formula; space group; method; cohesive energy Ec [eV per atom]
Hf₂Ir₄ZnGe; I4/mmm, No. 139; ML-r2SCAN; 6.55
Sr₆AsN₂F₃; C2, No. 5; ML-r2SCAN; 4.29
NbNi4; C2/m; ML-r2SCAN; 5.15
ordered Sr₀.₅Ca₀.₅F₂; P4/mmm, No. 123; ML-r2SCAN; 5.38
Ag₂GeSiTe₄; Fmm2, No. 42; ML-r2SCAN+rVV10; 3.14
IrPTe4; P2/m; ML-r2SCAN+rVV10; 3.57
CsSc₇Ir₆Pt₂Co₃Te₂; Pmmm, No. 47; ML-r2SCAN; 5.75
Ti₄FeMnInPb; Pmm2, No. 25; ML-r2SCAN; 4.13
Ta₄AlCo₂Os; R-3m, No. 166; ML-r2SCAN; 6.93
Rh₃Au₅Ga₆Te; Pmm2, No. 25; ML-r2SCAN; 3.87
C18H12Cl3OCr; P-1; ML-r2SCAN+rVV10; 5.23
Sr₅La₉Au₆O₃F₃; Pc, No. 7; ML-r2SCAN; 4.84